Machine-learning estimates, not calculations

When P63/mmc Ti(10-10) on P42/m PdS(001) is calculated with estimated r²SCAN+rVV10 (remark: this method failed a lab check: work of separation), the work of separation is 4.65 J/m².
When P63/mmc Ti(10-10) on P63/mmc NbSe2(0001) is calculated with estimated r²SCAN+rVV10, the work of separation is 2.91 J/m².
When anti-ThCr2Si2-type La₂BiO₂(103) on C49 ZrSi₂(010) is calculated with estimated r²SCAN+rVV10, the work of separation is 1.82 J/m².
We ran estimated r²SCAN+rVV10 on tetragonal Pd₄S(110) on cubic Ir(111) and found that its work of separation is 4.04 J/m².
When cubic RuS₂(100) on rhombohedral CaCN₂(11-20) is calculated with estimated r²SCAN+rVV10, the work of separation is 0.7 J/m².
We ran estimated r²SCAN+rVV10 on trirutile MgSb₂O₆(001) on scheelite-type ZrGeO₄(001) and found that its work of separation is 2.99 J/m².
When Im-3m Mo(110) on P63/mmc Na3As(0001) is calculated with estimated r²SCAN+rVV10 (remark: this method failed a lab check: work of separation), the work of separation is 1.32 J/m².
When tetragonal CdSnP₂(100) on orthorhombic BaTiO₃(010) is calculated with estimated r²SCAN+rVV10, the work of separation is 0.64 J/m².
When Heusler Co₂MnSn(111) on cubic MgS(100) is calculated with estimated r²SCAN+rVV10 (remark: this method failed a lab check: work of separation), the work of separation is 1.45 J/m².
When tetragonal Zr₃Te(110) on hexagonal Hf(0001) is calculated with estimated r²SCAN+rVV10, the work of separation is 3.84 J/m².
When P2/c GdTaO4(010) on Pnnm InS(010) is calculated with estimated r²SCAN+rVV10, the work of separation is 0.63 J/m².
We ran estimated r²SCAN+rVV10 on P63/mmc Mg(0001) on Pm-3m VIr3(110) and found that its work of separation is 3.69 J/m².
When cubic CoSi(100) on pyrite-type PdSb₂(100) is calculated with estimated r²SCAN+rVV10, the work of separation is 1.99 J/m².
When HfGeO₄(001) covered by Co(0001) is calculated with estimated r²SCAN+rVV10 (remark: this method failed a lab check: a work of adhesion's change between two substrates), the work of separation is 1.23 J/m².
We ran estimated r²SCAN+rVV10 on trigonal Ni₂In₃(10-10) on hexagonal NbB₂(11-20) and found that its work of separation is 2.9 J/m².
When cubic GaN(110) on rhombohedral Bi₄Te₃(10-14) is calculated with estimated r²SCAN+rVV10, the work of separation is 1.15 J/m².
We ran estimated r²SCAN+rVV10 on orthorhombic SrZrO₃(001) on cubic TiCoSb(110) and found that its work of separation is 2.18 J/m².
We ran estimated r²SCAN+rVV10 on monoclinic Nb₆C₅(110) on tetragonal CuAl₂(110) and found that its work of separation is 3.1 J/m².
We ran estimated r²SCAN+rVV10 on fcc Cu(100) on trigonal CaSb₂O₆(11-20) (remark: this method failed a lab check: work of separation) and found that its work of separation is 1.82 J/m².
When cubic TbHg(110) on fcc Ag(111) is calculated with estimated r²SCAN+rVV10, the work of separation is 2.1 J/m².
When cubic CoSi₂(110) on cubic Ca(110) is calculated with estimated r²SCAN+rVV10, the work of separation is 3.09 J/m².
When orthorhombic IrSi(011) on hexagonal ScB₂(11-20) is calculated with estimated r²SCAN+rVV10, the work of separation is 4.78 J/m².
We ran estimated r²SCAN+rVV10 on Pnma Pt2Ge3(100) on R32 Ni3Se2(01-12) and found that its work of separation is 1.66 J/m².
When Fd-3m HfW2(111) on P212121 BaSiO3(001) is calculated with estimated r²SCAN+rVV10 (remark: this method failed a lab check: work of separation), the work of separation is 1.67 J/m².
We ran estimated r²SCAN+rVV10 on tetragonal Zr₂Si(101) on orthorhombic NiGe(101) and found that its work of separation is 3.35 J/m².
When α-Ga(100) on cubic ZnS(111)A is calculated with estimated r²SCAN+rVV10 (remark: this method failed a lab check: work of separation), the work of separation is 0.81 J/m².
We ran estimated r²SCAN+rVV10 on P63/mmc Ti2AlN(0001) on Fm-3m Pt(100) and found that its work of separation is 6.58 J/m².
When C15 YPt₂(110) on tetragonal Hf₃Ge(100) is calculated with estimated r²SCAN+rVV10, the work of separation is 4.24 J/m².
We ran estimated r²SCAN+rVV10 on YPO₄(100) covered by Cd(0001) (remark: this method failed a lab check: a work of adhesion's change between two substrates) and found that its work of separation is 0.44 J/m².
When layered LiNbO₂(0001) on hexagonal Na₃As(0001) is calculated with estimated r²SCAN+rVV10, the work of separation is 1.1 J/m².
When Fd-3m HfW2(111) on Fm-3m CaTe(100) is calculated with estimated r²SCAN+rVV10 (remark: this method failed a lab check: work of separation), the work of separation is 1.56 J/m².
When P42/mmc PtS(100) on Fm-3m BaSe(100) is calculated with estimated r²SCAN+rVV10, the work of separation is 1.16 J/m².